| formula | space group | system | method | remark | result |
|---|---|---|---|---|---|
| B2 N1 Th2 | R-3m | - | ML-DFT (r2SCAN) | - | phonon-limited resistivity at 300 K 23 μΩ cm |
| LaRh2Pt3 | Cmmm | - | ML-DFT (r2SCAN) | - | formation energy -0.7 eV/atom |
| Li4NI | R-3m | - | ML-hybrid DFT (HSE06) | - | estimated band gap 2.9 eV |
| Ge1 Ti3 | I-4 | Ge/Ti site exchange, charge: 0 | ML-DFT (r2SCAN) | - | energy to exchange two nearby atoms 2.2 eV |
| Cu on AlGaN2(0001) | - | - | ML-r²SCAN with HSE06 band edges | this method failed a lab check | electron barrier 2.0 eV |
| Ca12 N6 S1 Sc4 Se8 | R3 | at 300 K | ML-DFT (r2SCAN) | - | isotopically pure lattice thermal conductivity 2.9 W/(m K) |
| amorphous Ta89Sr11 oxide | - | - | ML-DFT (r2SCAN) | a learned potential made the glass | formation energy -2.9 eV/atom |
| CaAgGaF6 | P-31c | - | ML-hybrid DFT (HSE06) | - | estimated band gap 4.6 eV |
| TiSiNi2Pd8Au2 | R-3m | (10-14) surface | ML-r²SCAN+rVV10 | - | work function 4.8 eV |
| interface of AlxGa1−xAs (x = 0.125) with In0.375Al0.625As0.4375P0.5625 (substrate: GaAs(001)) | - | - | ML-HSE06 with spin–orbit coupling | this method failed a lab check | electron barrier from the first layer into the second 0.1 eV |
| melt-quenched amorphous iron-chromium-boron-carbon (56 at.% Fe, 16 at.% Cr, 15 at.% B and 13 at.% C) | - | - | ML-DFT (r2SCAN) | a learned potential made the glass; the modulus is about 15% above a fully relaxed glass's | Young's modulus 177 GPa |
| Zr3SiO8 | P3221 | (10-11) surface | ML-DFT (r2SCAN) | - | ionization energy 7.2 eV |
| In4 Ti5(101) surface | I4/mmm | - | ML-DFT (r2SCAN) | - | adsorption energy of H2O by r2SCAN -1.0 eV |
| glassy SiCN:H (13 at.% Si, 64 at.% C, 3 at.% N and 20 at.% H, mass density 2.250 g cm⁻³) | - | - | ML-r²SCAN+rVV10 | a learned potential made the glass | Young's modulus 183 GPa |
| ordered Mg0.5Cd0.5S | P-4m2 | In substituting for Cd, in the growth that favours it most | ML-r²SCAN+rVV10 with HSE06 band edges | further charges may be stable | formation energy with Fermi level in mid gap -0.4 eV |
| Ge1 Pt1 Y1 | Pc | - | ML-DFT (r2SCAN) | - | bulk modulus 125 GPa |